Estimated by a model fitted to DFT

When P63/mmc Sr(10-11) on R-3c AlF3(11-20) is calculated with ML-predicted r²SCAN+rVV10 (remark: this method failed a lab check: work of separation), the work of separation is 0.94 J/m².
We ran ML-predicted r²SCAN+rVV10 on Zr5Al3C(0001) [P6_3/mcm] grown on GaF3(0001) [R-3c] (remark: this method failed a lab check: work of separation) and found that its work of separation is 3.44 J/m².
When Ti2AlC(0001) [P6_3/mmc] grown on AlSb(111)B [F-43m] is calculated with ML-predicted r²SCAN+rVV10 (remark: this method failed a lab check: work of separation), the work of separation is 3.28 J/m².
When MoB2(10-14) [R-3m] grown on HfSe3(101) [P2_1/m] is calculated with ML-predicted r²SCAN+rVV10 (remark: this method failed a lab check: work of separation), the work of separation is 1.23 J/m².
We ran ML-predicted r²SCAN+rVV10 on Ta3B2(100) [P4/mbm] grown on NdTe(100) [Fm-3m] and found that its work of separation is 2.35 J/m².
When ErMg(111) [Pm-3m] grown on Ti2O(01-11) [P-3m1] is calculated with ML-predicted r²SCAN+rVV10, the work of separation is 2.4 J/m².
When Im-3m K(110) on I4/mmm Gd2BiO2(101) is calculated with ML-predicted r²SCAN+rVV10, the work of separation is 0.93 J/m².
When Si(110) [Fd-3m] grown on TaRuSb(110) [F-43m] is calculated with ML-predicted r²SCAN+rVV10, the work of separation is 2.82 J/m².
We ran ML-predicted r²SCAN+rVV10 on HfH2(101) [I4/mmm] grown on Ru2B3(10-11) [P6_3/mmc] and found that its work of separation is 3.63 J/m².
When ScRh3(110) [Pm-3m] grown on Ca2GeO4(010) [Pnma] is calculated with ML-predicted r²SCAN+rVV10 (remark: this method failed a lab check: work of separation), the work of separation is 1.62 J/m².
We ran ML-predicted r²SCAN+rVV10 on K(110) [Im-3m] grown on Rh(100) [Fm-3m] and found that its work of separation is 1.34 J/m².
We ran ML-predicted r²SCAN+rVV10 on MoO2(10-1) [P2_1/c] grown on ScRh3(111) [Pm-3m] and found that its work of separation is 2.88 J/m².
When the Pd(111)/Ti-terminated Ti2GaC(0001) interface is calculated with ML-predicted r²SCAN+rVV10 (remark: this method has passed no lab check, and failed one on pairs that react), the work of separation is 5.54 J/m².
We ran ML-predicted r²SCAN+rVV10 on Al(001) on MgF2(100) (rutile structure) (remark: this method failed a lab check: a work of adhesion's change between two substrates) and found that its work of separation is 0.22 J/m².
We ran ML-predicted r²SCAN+rVV10 on Ti2GaN(0001) [P6_3/mmc] grown on ZrS(001) [P4/nmm] and found that its work of separation is 2.96 J/m².
We ran ML-predicted r²SCAN+rVV10 on ZrSiS(001) [P4/nmm] grown on Ba3W2O9(01-12) [R-3c] (remark: this method failed a lab check: work of separation) and found that its work of separation is 0.6 J/m².
When the In(101)/IrO2(100) interface is calculated with ML-predicted r²SCAN+rVV10 (remark: this method has passed no lab check, and failed one on pairs that react), the work of separation is 2.46 J/m².
When Ni(111) [Fm-3m] grown on ZrS(001) [P4/nmm] is calculated with ML-predicted r²SCAN+rVV10, the work of separation is 2.05 J/m².
We ran ML-predicted r²SCAN+rVV10 on Fm-3m Yb(111) on P63/mmc LiNbO2(0001) (remark: this method failed a lab check: work of separation) and found that its work of separation is 0.97 J/m².
When the Cr(110)/WSi2(110) interface is calculated with ML-predicted r²SCAN+rVV10 (remark: this method has passed no lab check, and failed one on pairs that react), the work of separation is 4.56 J/m².
When DyH2(111) [Fm-3m] grown on Sn(100) [I4_1/amd] is calculated with ML-predicted r²SCAN+rVV10, the work of separation is 1.39 J/m².
When the Fe(110)/LaOBr(001) interface is calculated with ML-predicted r²SCAN+rVV10 (remark: this method failed a lab check: a work of adhesion's change between two substrates), the work of separation is 0.65 J/m².
When P6/mmm SrPd5(0001) on Pm-3m TbMg(100) is calculated with ML-predicted r²SCAN+rVV10, the work of separation is 4.01 J/m².
When Ni(001) on MoN(0001) (δ-MoN structure) is calculated with ML-predicted r²SCAN+rVV10 (remark: this method has passed no lab check, and failed one on pairs that react), the work of separation is 3.9 J/m².
When FeNi(101) [P4/mmm] grown on PbS(110) [Fm-3m] is calculated with ML-predicted r²SCAN+rVV10 (remark: this method failed a lab check: work of separation), the work of separation is 1.66 J/m².
We ran ML-predicted r²SCAN+rVV10 on Ag3Sn(001) [Pmmn] grown on Pt6Si5(001) [P2_1/m] and found that its work of separation is 2.33 J/m².
When Nb3S4(10-10) [P6_3/m] grown on WTe2(001) [Pmn2_1] is calculated with ML-predicted r²SCAN+rVV10, the work of separation is 1.04 J/m².
When the Ru(0001)/Al-terminated V2AlC(0001) interface is calculated with ML-predicted r²SCAN+rVV10 (remark: this method has passed no lab check, and failed one on pairs that react), the work of separation is 4.79 J/m².
When Mo5Si3(110) [I4/mcm] grown on TiPtGe(110) [F-43m] is calculated with ML-predicted r²SCAN+rVV10 (remark: this method failed a lab check: work of separation), the work of separation is 3.83 J/m².
We ran ML-predicted r²SCAN+rVV10 on TmAu(111) [Pm-3m] grown on SnO2(101) [P4_2/mnm] (remark: this method failed a lab check: work of separation) and found that its work of separation is 3.72 J/m².
We ran ML-predicted r²SCAN+rVV10 on Cu2SnTe3(010) [Imm2] grown on Sr2SnS4(100) [Ama2] (remark: this method failed a lab check: work of separation) and found that its work of separation is 0.48 J/m².
When Ce(111) on ZrSiO4(100) (zircon structure) is calculated with ML-predicted r²SCAN+rVV10 (remark: this method failed a lab check: a work of adhesion's change between two substrates), the work of separation is 1.62 J/m².